Estimated by a model fitted to DFT

crystal  functional  remark  work of separation [J/m^2]
Pd(111) on LiAlO2(100) (γ-LiAlO2 structure)  ML-estimated r2SCAN+rVV10  this method failed a lab check: a work of adhesion's change between two substrates  0.73
Pd(111) on V-ended SrVO3(001) (cubic perovskite structure)  ML-estimated r2SCAN+rVV10  this method has passed no lab check, and failed one on pairs that react  1.57